Surrogate-model predictions

{"compound": "Cu3Au-type NbIr₃(110)/tetragonal MnGa(001) junction", "method": "estimated r2SCAN+rVV10", "work of interfacial separation [J/m²]": 5.29}
{"compound": "Pb(001) on TaN-terminated Ta₂N(112̄1)", "method": "estimated r2SCAN+rVV10", "remark": "this method has passed no lab check, and failed one on pairs that react", "work of separation (WoS) [J/m²]": 1.87}
{"compound": "antifluorite Ir₂P(100)/orthorhombic HfTe₅(010) junction", "method": "estimated r2SCAN+rVV10", "work of interfacial separation [J/m²]": 1.42}
{"compound": "monoclinic Nb₆C₅(110)/trigonal Ta₂C(0001) junction", "method": "estimated r2SCAN+rVV10", "work of interfacial separation [J/m²]": 4.48}
{"compound": "Pnma FeB(001) on Pm-3m SrTiO3(110)", "method": "estimated r2SCAN+rVV10", "remark": "this method failed a lab check: work of separation", "work of interfacial separation [J/m²]": 1.82}
{"compound": "Pm-3m TiIr3(110) on P6/mmm Li3N(10-10)", "method": "estimated r2SCAN+rVV10", "remark": "this method failed a lab check: work of separation", "work of interfacial separation [J/m²]": 2.66}
{"compound": "tetragonal Ta₂Se(001)/tetragonal Hf₅Te₄(100) junction", "method": "estimated r2SCAN+rVV10", "work of interfacial separation [J/m²]": 0.29}
{"compound": "cubic PbS(100)/cubic BaSnO₃(110) junction", "method": "estimated r2SCAN+rVV10", "work of interfacial separation [J/m²]": 0.93}
{"compound": "La(111) on Ti-terminated Ti₃AlC₂(0001)", "method": "estimated r2SCAN+rVV10", "remark": "this method has passed no lab check, and failed one on pairs that react", "work of separation (WoS) [J/m²]": 2.64}
{"compound": "orthorhombic MoO₃(100)/monoclinic AlNbO₄(001) junction", "method": "estimated r2SCAN+rVV10", "work of interfacial separation [J/m²]": 0.31}
{"compound": "Rh(001) on Y₂O₃(110)", "method": "estimated r2SCAN+rVV10", "remark": "this method failed a lab check: a work of adhesion's change between two substrates", "work of separation (WoS) [J/m²]": 1.76}
{"compound": "I4/mcm CoSn2(110) on Pca21 Bi2MoO6(110)", "method": "estimated r2SCAN+rVV10", "remark": "this method failed a lab check: work of separation", "work of interfacial separation [J/m²]": 0.76}